Estimated by a model fitted to DFT

According to ML-predicted HSE06, a single Zn atom replacing Si immediately neighbouring the Ni interstitial in sinoite (Si2N2O) (remark: shallow levels aren't counted) has a transition level below conduction band (0/-1) of 4.77 eV.
According to estimated HSE06, a nearest-neighbor pair of gallium on the aluminum site and an arsenic atom occupying a nitrogen site in wurtzite AlN (remark: shallow levels aren't counted) has a distance of the +1/0 level below the conduction band of 4.3 eV.
According to ML-predicted HSE06, Si on the Hf site paired with a W_Hf substitution in HfO2 (Pca21) (remark: shallow levels aren't counted) has a CBM-referenced depth of ε(0/-1) of 1.27 eV.
At the estimated HSE06 level, Hf at a site normally held by Zr in the first coordination shell of Ca substituting for Zr in monoclinic ZrO2 (remark: shallow levels aren't counted) shows a transition level below conduction band (0/-2) of 3.95 eV.
At the ML-predicted HSE06 level, Al on Si's site next to Be on Si's site in beta-Si3N4 (P63/m) (remark: shallow levels aren't counted) shows a transition level below conduction band (-2/-3) of 3.29 eV.
At the ML-predicted HSE06 level, the first-neighbour pair formed by the Mg_C substitutional defect and the O-on-C substitution in 4H-SiC (P63mc) (remark: shallow levels aren't counted) shows a depth of the +1/0 level below the CBM of 1.96 eV.
According to ML-predicted HSE06, Al on Y's site next to interstitial C in bixbyite Y2O3 (remark: shallow levels aren't counted) has a depth of the +1/0 level below the CBM of 2.58 eV.
At the ML-HSE06 level, S on O's site next to a vacancy of Al in alpha-Al2O3 (remark: shallow levels aren't counted) shows a distance of the +1/-1 level below the conduction band of 5.85 eV.
At the ML-estimated HSE06 level, the Sr_Zr-C_i pair in HfZrO4 (Pc) (an ordered alloy) (remark: shallow levels aren't counted) shows a distance of the +2/-2 level below the conduction band of 2.2 eV.
At the estimated HSE06 level, K substituting for Ga as a nearest neighbour of an extra O atom between lattice sites in monoclinic Ga2O3 (remark: shallow levels aren't counted) shows a depth of the 0/-1 level below the CBM of 2.66 eV.
According to ML-estimated HSE06, the S_P-Na_i pair in cubic InP (F-43m) (remark: shallow levels aren't counted) has an energy of the +2/0 transition below the conduction band bottom of 0.03 eV.